Surrogate-model predictions for known or invented materials (not first-principles results).

Q: What does ML-HSE06 give for GeHO<sub>6</sub>OsSr (F-43m)?
A: The ΔE<sub>f</sub> is -1.5 eV atom⁻¹.

Q: What does ML-r2SCAN+rVV10 give for Ca3SnS4 (Pmmm)?
A: The ΔE<sub>f</sub> is -2.0 eV atom⁻¹.